Estimated by a model fitted to DFT

At the ML-r2SCAN+rVV10 level, ScPtSb (110) grown on cubic C (110) shows a work of separation of 2.75 J/m².
At the ML-r2SCAN+rVV10 level, Sr(111) on OsB2(110) (ruthenium diboride structure) (remark: this method has passed no lab check, and failed one on pairs that react) shows a work of separation of 2.16 J/m².
According to ML-r2SCAN+rVV10, hexagonal GaN (0001)A grown on GaSe (0001) (P63/mmc) has a work of separation of 0.6 J/m².
At the ML-r2SCAN+rVV10 level, MnGa (001) grown on Ni2In3 (01-11) shows a work of separation of 2.63 J/m².
At the ML-r2SCAN+rVV10 level, TiH2 (112) grown on SnS2 (0001) (remark: this method failed a lab check: work of separation) shows a work of separation of 1.34 J/m².
At the ML-r2SCAN+rVV10 level, Si2CN4 (100) grown on CuAlTe2 (110) shows a work of separation of 0.81 J/m².
According to ML-r2SCAN+rVV10, the Ca (111)–ZrO2 (111) (baddeleyite structure) interface (remark: this method failed a lab check: a work of adhesion's change between two substrates) has a work of separation of 1.44 J/m².
At the ML-r2SCAN+rVV10 level, ZrSi2 (010) grown on PtP2 (100) (remark: this method failed a lab check: work of separation) shows a work of separation of 3.29 J/m².
At the ML-r2SCAN+rVV10 level, FeAl6 (001) grown on MgBr2 (0001) (remark: this method failed a lab check: work of separation) shows a work of separation of 0.25 J/m².
According to ML-r2SCAN+rVV10, Zr5Te4 (100) grown on ThTe (110) has a work of separation of 0.88 J/m².
According to ML-r2SCAN+rVV10, rhombohedral BaTiO3 (11-20) grown on YSF (10-10) has a work of separation of 1.23 J/m².
According to ML-r2SCAN+rVV10, MoSi2 (001) grown on RbLaSe2 (10-14) (remark: this method failed a lab check: work of separation) has a work of separation of 0.82 J/m².